Estimated by a model fitted to DFT

ML-r2SCAN+rVV10 predicts that Immm Nb3B4(001) on Pa-3 PdSb2(110) has a work of separation of 3.34 J/m².